Read every value below as a machine-learned estimate of what the stated method would give, not as a calculation or measurement. Some random noise has been added.

The ML-estimated HSE06 value of the binding energy (positive if they attract) (between neutral defects) for Cd on Si's site next to Se on Ge's site in zinc-blende SiGe (F-43m, an ordered alloy) is about 2.96 eV.
Turning to a defect pair of F at an interstitial site and Ru substituting for In in InP, the ML-estimated HSE06 binding energy (neutral pair from neutral constituents, positive if bound) amounts to about 0.76 eV.
With ML-estimated r²SCAN, the segregation energy (dopant energy at the best interface site minus that inside the semiconductor) for an extra cobalt atom between lattice sites in the interfacial region of Y/Si (110) (remark: an idealized interface) is -2.18 eV.
We consider an extra tantalum atom between lattice sites at an interface site in the MoNi$_4$/Si (111) stack (remark: an idealized interface), for which the ML-estimated r²SCAN best-site segregation energy (interface minus semiconductor interior) is about -2.78 eV.
Our ML-estimated HSE06 estimate of the pair binding energy (isolated defects minus complex) for neutral pair from neutral constituents for a vacancy of O next to interstitial O in bixbyite In2O3 (Ia-3) is 4.63 eV.
If you need the segregation energy per atom (most stable interface position minus a position inside the semiconductor) for platinum at an interstitial site at the buried interface of VCoSi (relaxed from COD 8102916)-covered Si (111) (remark: an idealized interface), ML-estimated r²SCAN gives -2.42 eV.
Entry for RuAl (110) in contact with YAlO$_3$ (100) across an interface containing 7.9 sulfur atoms per square nanometre (remark: not checked against measurements): ML-estimated r²SCAN work of adhesion (energy per area to part the interface into relaxed surfaces, leaving the impurity where the energy is lower) = about 0.0 J/m^2.
In the ML-estimated r²SCAN description of PtTe$_2$ on Si (110) with the Zn_Si substitutional defect at the interface (remark: an idealized interface), the segregation energy per dopant atom is -1.8 eV.
The entry for a nearest-neighbor Cu$_{Ge}$–Zr$_{i}$ pair in zinc-blende Si$_{0.5}$Ge$_{0.5}$ (modeled as an ordered alloy) records the ML-estimated HSE06 binding energy for neutral defects (energy released on pairing) as 2.5 eV.
Estimated binding energy (positive if they attract) (between neutral defects) for the W_i-Zr_Ge associate in zinc-blende Si0.5Ge0.5 (alloy in an ordered configuration) (ML-estimated HSE06): 0.9 eV.
For the nickel–lithium complex (Ni_i–Li_In) in CuAu-I ordered InGaAs2 (atomically ordered alloy), we find the ML-estimated HSE06 pair binding energy (positive means attraction) for neutral pair from neutral constituents to be 1.3 eV.
For the defect in diamond cubic silicon (Fd-3m) made by adding an interstitial lithium atom to the N4V cluster, we find the ML-estimated HSE06 attachment energy (one extra neutral interstitial joining a neutral cluster, positive if bound) to be 1.5 eV.
Estimated impurity-modified work of separation for the In (101)/LiF (110) stack with 7.5e14 atoms/cm² of carbon between the layers (remark: this method failed a lab check: a work of adhesion's change between two substrates) (ML-estimated r2SCAN+rVV10): 0.5 J/m^2.
